# Neural-network predictions for possibly hypothetical materials (not simulated directly)

ML-r2SCAN predicts that tetragonal Ca1 P3 Zn4 in P4/mmm, #123 has an unscreened plasma frequency of 2.81 eV.